Approximate values: calculated results with some random noise added.

Next is Ti migration by the vacancy mechanism in Pt (Fm-3m, fcc, on Pt's site, paired with a vacancy of Pt) (remark: The lowest form has the vacancy as far from the guest as the definition allows, so they may repel, and be kept together only by the definition), where approximate r2SCAN puts the vacancy formation energy at 0.6 eV.
Here the metastable transition level above valence band (+2/+1) for the complex formed by Zr-site La and O-site Cl in monoclinic ZrO2 (P2_1/c, no. 14) is given by approximate HSE06 as 0.69 eV.
Our approximate r2SCAN estimate of the unrelaxed work of separation for HfSiO4 covered by W3Rh (remark: a learned potential made the glass) is about 2.4 J/m².
For a system consisting of Zr_{i} diffusion in Si (1+ charge state, unpaired electrons: 3) (remark: If the spin changes on the way, to 1 unpaired electrons, the barrier in r2SCAN could be as low as 2.15 eV; If the spin changes on the way, to 1 unpaired electrons, the barrier in HSE06 could be as low as 2.20 eV), the approximate r2SCAN migration barrier (in all three dimensions) is 2.88 eV.
For H in the Au matrix (T = 500 K), approximate r2SCAN gives the segregation energy at the deepest site as about -0.24 eV.
Approximate r2SCAN segregation energy (from the interior of InP) for substitutional Ge on the Ga or In site at the In0.5Ga0.5As/InP(001) heterointerface (at a coverage of 1.43 × 10¹⁴ atoms cm⁻²): about -0.2 eV.
At the approximate r2SCAN+rVV10 with HSE06 band edges level, the conduction offset (film less substrate) for Fm-3m PbS(100) on Fm-3m Tl2PtCl6(100) is about 0.08 eV.
In the approximate r2SCAN description of N_{i} diffusion in tetragonal ZrO2 (3+ charge state) (remark: The lowest form's or the saddle's largest moves, in the smaller cell and then in HSE06, add up to over 0.8 Å, so HSE06's value is less sure), the migration barrier (in all three dimensions) is 0.47 eV.
This section concerns diffusion of Ta-site Ti via Ta vacancies in bcc Ta, whose vacancy formation energy in approximate r2SCAN is 2.76 eV.
